Estimates, from a fitted model

# ML-estimated atomic volume [Å³]; ML-estimated formation energy [eV/at.]
Rh₇Si₂: 13.4, -0.49
C₆N₉Y: 14.9, 0.01
Ce2Br5: 32, -2.2
Ba₈Bi₆Co₃Lu₃Sb₄: 33, -0.9
Au₅FeLi₃: 15.5, -0.31
F₁₄H₂₀O₉Sb₆: 11.2, -1.4
W₀.₂Mo₀.₈S₂: 17.7, -1.0
Fe2Mo5O16: 15.0, -1.9